Machine-learning estimates, not calculations

C2/m Ni3Sn4(001) on Fm-3m NbC(100) by estimated r2SCAN+rVV10 -> work of separation per unit area 1.77 J m-2
P21/m Pt6Si5(001)/I-42d AgAlSe2(103) junction by estimated r2SCAN+rVV10 (remark: this method failed a lab check: work of separation) -> work of separation per unit area 1.38 J m-2
I4/mcm Cr5B3(001)/Pnma BaCO3(101) junction by estimated r2SCAN+rVV10 (remark: this method failed a lab check: work of separation) -> work of separation per unit area 1.13 J m-2
I4/mcm Hf2Ge(101)/P-3m1 MgAl2C2(10-11) junction by estimated r2SCAN+rVV10 (remark: this method failed a lab check: work of separation) -> work of separation per unit area 1.98 J m-2
Cu3Au(111) on C-ended Ti3AlC(111) (antiperovskite structure) by estimated r2SCAN+rVV10 (remark: this method has passed no lab check, and failed one on pairs that react) -> interface separation energy 3.04 J m-2
P4/nmm Ta2Se(001)/Fm-3m Co2MnSi(111) junction by estimated r2SCAN+rVV10 -> work of separation per unit area 1.68 J m-2
Pnma NiSi(111)/P63/mmc ScAl3C3(0001) junction by estimated r2SCAN+rVV10 (remark: this method failed a lab check: work of separation) -> work of separation per unit area 2.83 J m-2
I-42m NiSi3P4(100)/Pm-3m Sr3BiN(110) junction by estimated r2SCAN+rVV10 -> work of separation per unit area 0.86 J m-2
I4/mmm Gd2BiO2(001)/P-1 HfZrO4(101) [baddeleyite (-101)] junction by estimated r2SCAN+rVV10 (remark: this method failed a lab check: work of separation) -> work of separation per unit area 2.23 J m-2
Fm-3m TaC(100)/Pm-3m VTc(110) junction by estimated r2SCAN+rVV10 -> work of separation per unit area 3.73 J m-2
P63/mmc Hf(0001) on P63/mmc CuScO2(11-20) by estimated r2SCAN+rVV10 (remark: this method failed a lab check: work of separation) -> work of separation per unit area 2.52 J m-2
P63mc CdS(11-20) on Ama2 Sr2SnS4(100) by estimated r2SCAN+rVV10 -> work of separation per unit area 0.5 J m-2